Predictions of a model fitted to DFT for possibly hypothetical materials (not first-principles results):

1. TiSb<sub>2</sub>Mn<sub>3</sub> (space group P4/mmm, #123), titanium vacancy diffusion, path: the easiest: ML-r²SCAN on a learned potential's paths E<sub>m</sub> 1.3 eV
2. Au<sub>2</sub>GeBi (space group Pmmn, #59), one germanium and one gold atom with their lattice sites swapped, charge: 0: ML-r2SCAN meta-GGA antisite pair formation energy (nearby sites) 0.6 eV